Crystal  Space group  System  Theory  Ionization energy [eV]
orthorhombic CaNb2N4  #62  (013) slab, from the bulk band edges  ML-hybrid DFT (HSE06)  5.23
orthorhombic YO2  #62  (201) slab, from the bulk band edges  ML-hybrid DFT (HSE06)  6.14
rhombohedral AgNbO3  #161  (11-20) slab, from the bulk band edges  ML-hybrid DFT (HSE06)  7.52
monoclinic Mn2P2O6  #12  (110) slab, from the bulk band edges  ML-r2SCAN+rVV10  6.27
WMoO6  Amm2  (010) surface, from the bulk band edges  ML-DFT (r2SCAN)  8.02
monoclinic InGaPSN3  #8  (13-3) slab, from the bulk band edges  ML-hybrid DFT (HSE06)  6.71
triclinic K4GeO4  #2  (100) slab, from the bulk band edges  ML-DFT (r2SCAN)  3.37
orthorhombic Cu2HgSiS4  #31  (010) slab, from the bulk band edges  ML-DFT (r2SCAN)  5.20
monoclinic MgMnSi2O6  #15  (010) slab, from the bulk band edges  ML-hybrid DFT (HSE06)  6.72
monoclinic C13H11N3O3S  #5  (20-1) slab, from the bulk band edges  ML-r2SCAN+rVV10  5.50
tetragonal Ba2CuWO6  #139  (001) slab, from the bulk band edges  ML-r2SCAN+U  3.35
trigonal Ba6PtTi5O18  #156  (11-20) slab, from the bulk band edges  ML-DFT (r2SCAN)  5.71
RbNa2AuO2  Pnnm  (101) surface, from the bulk band edges  ML-DFT (r2SCAN)  2.59
tetragonal CuAl3P2Se2  #115  (001) slab, from the bulk band edges  ML-hybrid DFT (HSE06)  5.50
orthorhombic Na2AgSb  #63  (104) slab, from the bulk band edges  ML-hybrid DFT (HSE06)  3.89
tetragonal In2GaN3  #119  (100) slab, from the bulk band edges  ML-hybrid DFT (HSE06)  5.68
rhombohedral Co5RhO8  #166  (0001) slab, from the bulk band edges  ML-hybrid DFT (HSE06)  5.56
Ca2VN3  C2/c  (111) surface, from the bulk band edges  ML-DFT (r2SCAN)  3.60
monoclinic PuH8C14O6  #12  (111) slab, from the bulk band edges  ML-r2SCAN+rVV10  6.43
monoclinic Li2B2O4(OH)4  #14  (10-2) slab, from the bulk band edges  ML-DFT (r2SCAN)  6.28
triclinic Li5Mn9TiO20  #2  (100) slab, from the bulk band edges  ML-DFT (r2SCAN)  4.72
NaBNH5  Pbca  (001) surface, from the bulk band edges  ML-hybrid DFT (HSE06)  6.28
rhombohedral ZnSiF6  #148  (01-12) slab, from the bulk band edges  ML-hybrid DFT (HSE06)  11.98
orthorhombic Cd3SeS2  #71  (110) slab, from the bulk band edges  ML-DFT (r2SCAN)  5.63